Estimates, from a fitted model

Columns: ML-estimated a-axis lattice constant [nm]; ML-estimated formation enthalpy [eV/atom]; ML-estimated Knoop hardness [GPa]
AgOSSm [P4/nmm, tetragonal] | 0.3983, -2.15, 2.69
Rb2CeI6 [P-3m1] | 0.835, -1.61, 0.60
P₁₂Ru₄Zr [Im-3, cubic] | 0.800, -0.64, 12.0
CrO₆PrTe [P4₂/mnm, tetragonal] | 0.5046, -2.36, 8.3
AsFeGd₂O₇ [Fd-3m, cubic] | 0.910, -2.72, 9.2
Fe₂O₂PrSi [I4/mmm, tetragonal] | 0.4597, -1.87, 9.6
Ca₃.₇₄La₀.₂₆Bi₃ [I-43d, cubic] | 1.057, -0.97, 1.76
B₂HoIn₂ [I4/mmm, tetragonal] | 0.3907, -0.37, 4.46
V6BaO11 [P63/mmc] | 0.5987, -2.70, 11.9
TiFeCo₀.₂₅Sb₀.₉₈As₀.₀₂ [F-43m, cubic] | 0.637, -0.51, 7.5
SrCrSeO6 [P-31c] | 0.5009, -1.93, 5.9
Mg₀.₁₈₈Ti₀.₄Nb₀.₄Sn₀.₀₁₂PbO₃ [P4mm, tetragonal] | 0.3976, -2.37, 4.61
Br₂CEr₂ [P-3m1, trigonal] | 0.3715, -1.55, 3.12
Co0.8Fe2.2O4 [Fd-3m] | 0.795, -1.63, 8.4
NdAs12Ru4 [Im-3] | 0.848, -0.49, 7.9
Cl₄Sn [I4/mmm, tetragonal] | 0.819, -1.06, 0.56